ML estimates for materials that may not exist (not simulated directly):

* triclinic Ge20H24Mo2N2O8 in P-1, #2: ML-r2SCAN+rVV10 shifted to the HSE06 gap absorption threshold for vertical transitions at α = 1 μm⁻¹ 2.04 eV
* triclinic MnMo2Se8(Se2) in P-1, #2: ML-r2SCAN+rVV10 shifted to the HSE06 gap absorption threshold for vertical transitions at α = 1 μm⁻¹ 1.21 eV
* C14H11KO4 in C2/c: ML-r2SCAN+rVV10 shifted to the HSE06 gap absorption threshold for vertical transitions at α = 1 μm⁻¹ 4.57 eV
* BaMo3O6(PO4)2 in P21/m: ML-r2SCAN+U shifted to the HSE06 gap absorption threshold for vertical transitions at α = 1 μm⁻¹ 2.76 eV
* monoclinic Ca3Al10TiO20 in C2/m, #12: ML-r2SCAN shifted to the HSE06 gap absorption threshold for vertical transitions at α = 1 μm⁻¹ 5.00 eV
* triclinic Be10H10Cl8N2Sn in P-1, #2: ML-r2SCAN+rVV10 shifted to the HSE06 gap absorption threshold for vertical transitions at α = 1 μm⁻¹ 5.12 eV
* monoclinic Be2Ge2N3P in C2, #5: ML-r2SCAN shifted to the HSE06 gap absorption threshold for vertical transitions at α = 1 μm⁻¹ 4.01 eV
* monoclinic Sr5Si2As6 in C2/m, #12: ML-r2SCAN shifted to the HSE06 gap absorption threshold for vertical transitions at α = 1 μm⁻¹ 1.48 eV
* tetragonal RbK2CoO2 in I4/mmm, #139: ML-r2SCAN shifted to the HSE06 gap absorption threshold for vertical transitions at α = 1 μm⁻¹ 2.74 eV
* Cs2ZrBr6 in P-31m: ML-r2SCAN+rVV10 shifted to the HSE06 gap absorption threshold for vertical transitions at α = 1 μm⁻¹ 4.07 eV
* cubic Sr6TiO8 in Fm-3m, #225: ML-r2SCAN shifted to the HSE06 gap absorption threshold for vertical transitions at α = 1 μm⁻¹ 4.68 eV
* monoclinic BaBiBSe4 in C2/m, #12: ML-r2SCAN+rVV10 shifted to the HSE06 gap absorption threshold for vertical transitions at α = 1 μm⁻¹ 2.37 eV